Machine-learning estimates, not calculations

{"compound": "polar orthorhombic HfO2", "system": "Ta-on-Hf substitution next to the Lu-on-Hf substitution", "method": "ML-estimated HSE06", "pair binding energy for a Fermi level at mid-gap [eV]": 0.26}